About these data: all values are estimated by a machine-learned model of the named method and are neither calculated nor measured. Some random noise has been added.

System: an interface between TaN and Ge(001) containing the Cl_i defect (remark: an idealized interface); functional: surrogate r2SCAN; best-site segregation energy (interface minus semiconductor interior): about -3.1 eV.
The value we adopt for the surrogate r2SCAN segregation energy (negative when the best interface site is more stable than a site inside the semiconductor) of a substitutional Al atom at the boundary between SiGe(001) and a film of Li (remark: an idealized interface) is about -1.12 eV.
The surrogate r2SCAN functional places the interfacial dopant segregation energy for the Au/SiGe(001) heterointerface hosting Te occupying one Si site (remark: an idealized interface) at -1.8 eV.
Density functional theory with surrogate r2SCAN puts the segregation energy (negative when the best interface site is more stable than a site inside the semiconductor) for the Al interstitial at the interface of Si(001) with an overlayer of amorphous In0.9P0.1O1.6 (remark: an idealized interface; a learned potential made the glass) at about -6.98 eV.
According to surrogate r2SCAN, the interfacial segregation energy (energy at the preferred interface site, taking the semiconductor interior as zero) for a substitutional Bi atom at the interface of La5Si3 on SiGe(001) (remark: an idealized interface) equals -1.84 eV.
[surrogate r2SCAN] The segregation energy (final minus initial energy as the dopant leaves the semiconductor interior for the best interface site) for Se occupying one Ge site at the junction of RhO2 and Ge(111) (remark: an idealized interface) is -2.4 eV.
